Estimated by a model fitted to DFT

## monoclinic ZrO2 [P21/c], C on O's site next to interstitial O
estimated DFT-HSE06 results
remark: shallow levels aren't counted
ε(4+/2+) − Ev: 2.6 eV

## α-quartz GeO2 [P3_121], hafnium–carbon complex (Hf_Ge–C_O)
surrogate DFT-HSE06 results
remark: shallow levels aren't counted
ε(3+/2+) − Ev: 1.04 eV

## wurtzite OZn, zirconium–phosphorus complex (Zr_Zn–P_O)
ML-estimated DFT-HSE06 results
remark: shallow levels aren't counted
ε(2+/+) − Ev: 0.44 eV

## polar orthorhombic HfO2 [Pca2_1], iron–arsenic complex (Fe_Hf–As_O)
surrogate DFT-HSE06 results
remark: shallow levels aren't counted
ε(2-/3-) − Ev: 3.76 eV